{"formula": "LaScTa4Bi2O16", "sg": "P1, #1", "xc": "ML-r2SCAN shifted to the HSE06 gap with spin–orbit coupling", "static index of refraction (electronic only)": 2.23}
{"formula": "ErMoO4Cl", "sg": "P21/c, #14", "xc": "ML-DFT-r2SCAN", "vibrational contribution to the free energy at 600 K [meV atom⁻¹]": -75}
{"formula": "Ti4CSb2", "sg": "Pbam, #55", "xc": "ML-DFT-r2SCAN", "reflectance at 633 nm [%]": 47.9}
{"formula": "Sn6O", "sg": "P-31m", "xc": "ML-DFT-r2SCAN", "remark": "probably metallic, and in good metals electrons carry most of the heat", "theoretical minimum κ_L [W/m-K]": 0.429}